ML estimates

Calculations on HfO₂ covered by Os₃Ti, with 7 O/nm² at the interface with ML-DFT-r2SCAN (remark: a learned potential made the glass; this method failed a lab check) yield an effective metal work function of 4.73 eV.